Output of a DFT surrogate for possibly hypothetical materials:

Q: What does ML-r²SCAN+U+rVV10 give for Cr2TiO7 (C2)?
A: The modulus of rigidity is 41.6 GPa.